Throughout this document, values are a machine-learned model's estimates of what the named functional would produce, not calculations or measurements. Some random noise has been added.

This section concerns the Sn_Si substitutional defect at the Mo₃Ge/Si(111) interface (remark: an idealized interface), whose interfacial segregation energy (energy at the preferred interface site, taking the semiconductor interior as zero) in surrogate DFT (r2SCAN) is about 0.4 eV.
In surrogate DFT (r2SCAN), the interface segregation energy associated with an extra palladium atom between lattice sites where IrSi (MnP type) meets Si(110) (remark: an idealized interface) is about -1.3 eV.
Estimated bulk-to-interface segregation energy for the PdGa (relaxed from COD 8103055)/Si(111) heterointerface hosting antimony at a site normally held by Si (remark: an idealized interface) (surrogate DFT (r2SCAN)): -1.0 eV.
With surrogate DFT (r2SCAN), the minimum segregation energy (interface minus semiconductor interior, at the most favourable site) for Pd on SiGe(100) with one nitrogen atom in an interstitial position at the interface (remark: an idealized interface) is -1.1 eV.
The surrogate DFT (r2SCAN) prediction for the interfacial segregation energy (energy at the preferred interface site, taking the semiconductor interior as zero) of an extra platinum atom between lattice sites at the interface between TiSe and Si(100) (remark: an idealized interface) is -2.19 eV.
